Output of a DFT surrogate for materials that may not exist

At the ML-r²SCAN+U level, BeTcO2 [I-42d] shows a K_0 of 207 GPa.